ML estimates for real and hypothetical materials

Formula, Method, Rigid work of separation [J m-2]
Os(10-10)/monolayer PdS2 junction, ML-r2SCAN+rVV10, 4.22
Ru(10-10)/monolayer phosphorene junction, ML-r2SCAN+rVV10, 5.21
TaS2/monolayer WSe2 junction, ML-r2SCAN+rVV10, 0.35
monolayer MoS2 on Bi(01-12), ML-r2SCAN+rVV10, 0.36
Mo(111)/monolayer MoSi2N4 junction, ML-r2SCAN+rVV10, 0.54
NiTe2/monolayer MoSSe (S side down) junction, ML-r2SCAN+rVV10, 0.30
monolayer ZrSe2 on Ni(111), ML-r2SCAN+rVV10, 1.33
Td-MoTe2/monolayer GeSe junction, ML-r2SCAN+rVV10, 0.34
monolayer PtSe2 on NbSe2, ML-r2SCAN+rVV10, 0.31
Cu(111)/monolayer GaS junction, ML-r2SCAN+rVV10, 0.61
Ti3C2Cl2/monolayer WSi2N4 junction, ML-r2SCAN+rVV10, 0.30
TiTe2/monolayer MoSSe (Se side down) junction, ML-r2SCAN+rVV10, 0.28